Estimated by a model fitted to DFT

The Fe_Ga-Cuᵢ associate in hexagonal GaN was studied in surrogate HSE, where its pairing energy for Fe_Ga× + Cuᵢ• → (Fe_Ga-Cuᵢ)• (positive if bound) equals 0.33 eV.
Within ML-estimated HSE, the Ba_Hf-P_Hf associate in monoclinic HfO₂ is found to have a pairing energy for neutral pair from neutral constituents (positive if bound) of 4.18 eV.